Estimates from a network trained on simulations for materials that may not exist:

Q: What does ML-PBEsol give for the (2-1-11) surface of FeCu2NiPd2 in P3?
A: The electron work function is 4.98 eV.